Values estimated by a neural network

Crystal  Space group  Case  Functional  Remark  Result
thallium dichromate  P-1, triclinic  v_Cr  ML-r2SCAN with HSE06 band edges  further charges may be stable  transition level ε(0/−) measured from the VBM 1.70 eV
SnAlCuSe4  I-4, tetragonal  -  ML-r2SCAN+rVV10  -  modulus of rigidity 23.2 GPa
SiTaLaON glass (25.1 at.% Si, 8.2 at.% Ta, 2.5 at.% La, 43.7 at.% O and 20.5 at.% N)  -  -  ML-DFT-r2SCAN  a learned potential made the glass  predicted band gap (tail states included) 2.53 eV
As–Te–Se glass (20 at.% As, 27 at.% Te and 53 at.% Se)  -  -  ML-r2SCAN+rVV10  a learned potential made the glass  mass density 4.83 g/cm³
(1 1 2)-oriented SrBaH4 surface  Pnma, orthorhombic  -  ML-DFT-r2SCAN  -  IP 4.70 eV
Pt12Mg3P  P4/mmm, tetragonal  -  ML-DFT-r2SCAN  -  modulus of rigidity 80 GPa
Cu2Mg13  P-1, triclinic  -  ML-DFT-r2SCAN  -  unscreened plasma frequency 5.78 eV
Ti3Sb–Ge(110) interface  -  -  ML-r2SCAN with HSE06 band edges  this method failed a lab check  electron Schottky barrier 0.53 eV
Ge–Si–Te glass (33 at.% Ge, 10 at.% Si and 57 at.% Te)  -  -  an ML model of a learned potential  -  mass density 5.03 g/cm³
(0 1 0)-oriented SiPtGa2 surface  Cmcm, orthorhombic  -  ML-DFT-r2SCAN  -  workfunction 4.68 eV
RhPt19Co4MnMg2  Pmn21, orthorhombic  -  ML-DFT-r2SCAN  -  predicted bandgap 0.00 eV
Si–Sb–Se glass (17 at.% Si, 10 at.% Sb and 73 at.% Se)  -  -  an ML model of a learned potential  -  mass density 3.90 g/cm³